Properties predicted by machine learning for known or invented materials (not simulated directly)

[ML-r²SCANh] MnSnLi2S4 (I-42m): optical permittivity ε_opt = 4.56
[ML-HSE06] Ga2AgAsTe2 (I-4m2): optical permittivity ε_opt = 9.9